According to ML-DD-RSH-CAM, the point defect Cd_Mg in CdMgO4Zn2 (space group Pm) (remark: further charges may be stable) has a (+1/0) CTL above the VBM of 1.02 eV. According to ML-HSE06, the point defect P_N in Ba3F3N (space group P21/m) (remark: further charges may be stable) has a (+1/0) CTL above the VBM of 0.74 eV. At the ML-HSE06 level, the point defect As_S in Ag2In2S3Se (space group C2) (remark: further charges may be stable) shows a (+1/0) CTL above the VBM of 0.11 eV. At the ML-HSE06 level, the point defect Hf_i in HfO4Zr (space group F-43m) (remark: further charges may be stable) shows a (+1/0) CTL above the VBM of 4.97 eV. At the ML-HSE06 level, the point defect Sn_Ga in Ga2O3 (space group C2/m) (remark: further charges may be stable) shows a (+1/0) CTL above the VBM of 4.20 eV. According to ML-HSE06, the point defect N_O in MoO6Sr3 (space group R-3) (remark: further charges may be stable) has a (+1/0) CTL above the VBM of 1.73 eV. At the ML-PBE0 level, Ge on Zr's site in ZrO2 (space group P21/c) (remark: further charges may be stable) shows a (+1/0) CTL above the VBM of 0.88 eV. According to ML-HSE06, F on O's site in Ag2Ti4O9 (space group C2/m) (remark: further charges may be stable) has a (+1/0) CTL above the VBM of 2.54 eV. At the ML-r2SCAN with HSE06 band edges level, the point defect N_O in CaO2Sr (space group I41/amd) (remark: further charges may be stable) shows a (+1/0) CTL above the VBM of 1.16 eV. At the ML-HSE06 level, the point defect Ge_Ru in O2Ru (space group P21/c) (remark: further charges may be stable) shows a (+1/0) CTL above the VBM of 0.37 eV. At the ML-r2SCAN with HSE06 band edges level, Mn on Ge's site in BeGeN2 (space group I-42d) (remark: further charges may be stable) shows a (+1/0) CTL above the VBM of 1.68 eV. According to ML-DD-RSH-CAM, the point defect Cl_Se in BaSe (space group Fm-3m) (remark: further charges may be stable) has a (+1/0) CTL above the VBM of 3.34 eV. At the ML-r2SCAN+rVV10 with HSE06 band edges level, the point defect S_i in AsCuS2 (space group Pnma) (remark: further charges may be stable) shows a (+1/0) CTL above the VBM of 0.35 eV. At the ML-r2SCAN with HSE06 band edges level, the point defect Ir_Al in Ag2Al2S3Se (space group C2) (remark: further charges may be stable) shows a (+1/0) CTL above the VBM of 0.95 eV. According to ML-r2SCAN with HSE06 band edges, the point defect Ge_i in Ge2Lu2O7 (space group C2/m) (remark: further charges may be stable) has a (+1/0) CTL above the VBM of 3.93 eV. According to ML-DD-RSH-CAM, the point defect V_As in As16B8Cd4Ge3Si (space group P21/c) (remark: further charges may be stable) has a (+1/0) CTL above the VBM of 0.27 eV. According to ML-r2SCAN with HSE06 band edges, the point defect H_i in BaN6 (space group P21/m) (remark: further charges may be stable) has a (+1/0) CTL above the VBM of 2.32 eV. At the ML-HSE06 level, the point defect H_i in CdMoO6Te (space group P-421m) (remark: further charges may be stable) shows a (+1/0) CTL above the VBM of 3.00 eV. According to ML-HSE06, interstitial Li in Al7VNi8O16 (space group I-42d) (remark: further charges may be stable) has a (+1/0) CTL above the VBM of 1.69 eV. According to ML-r2SCAN with HSE06 band edges, the point defect Nb_Ti in N6RbSc3Ti2 (space group P-3m1) (remark: further charges may be stable) has a (+1/0) CTL above the VBM of 1.35 eV. At the ML-HSE06 level, the point defect V_As in AsGa2P (space group I-42d) (remark: further charges may be stable) shows a (+1/0) CTL above the VBM of 0.90 eV. At the ML-DD-RSH-CAM level, the point defect S_In in Ba3In2S4Te2 (space group Imm2) (remark: further charges may be stable) shows a (+1/0) CTL above the VBM of 0.84 eV. According to ML-HSE06, the point defect Cl_O in FO3TaZn (space group P-1) (remark: further charges may be stable) has a (+1/0) CTL above the VBM of 4.90 eV. At the ML-r2SCAN+rVV10 with HSE06 band edges level, Te on F's site in CH10AlFN2O6P2 (space group Cmcm) (remark: further charges may be stable) shows a (+1/0) CTL above the VBM of 2.55 eV. According to ML-HSE06, the point defect Mg_Ag in Ag2BaO2 (space group I41/amd) (remark: further charges may be stable) has a (+1/0) CTL above the VBM of 2.69 eV. At the ML-r2SCAN with HSE06 band edges level, the point defect Mg_i in Mg5Nb4O15 (space group P-3m1) (remark: further charges may be stable) shows a (+1/0) CTL above the VBM of 4.19 eV. At the ML-r2SCAN with HSE06 band edges level, F on Se's site in LaCuSe2 (space group P21/c) (remark: further charges may be stable) shows a (+1/0) CTL above the VBM of 1.69 eV. At the ML-HSE06 level, the point defect Se_B in BCuSe2 (space group Pna21) (remark: further charges may be stable) shows a (+1/0) CTL above the VBM of 0.34 eV. According to ML-HSE06, the point defect As_Ge in Ge2N6Sr5 (space group C2/c) (remark: further charges may be stable) has a (+1/0) CTL above the VBM of 2.23 eV. According to ML-HSE06, the point defect Si_Al in AlO4V (space group P-1) (remark: further charges may be stable) has a (+1/0) CTL above the VBM of 3.46 eV. According to ML-r2SCAN with HSE06 band edges, the point defect O_i in Na2O13Sn6 (space group Fmm2) (remark: further charges may be stable) has a (+1/0) CTL above the VBM of 1.39 eV. At the ML-DD-RSH-CAM level, S on Sb's site in ZrRhSb (space group F-43m) (remark: further charges may be stable) shows a (+1/0) CTL above the VBM of 1.35 eV.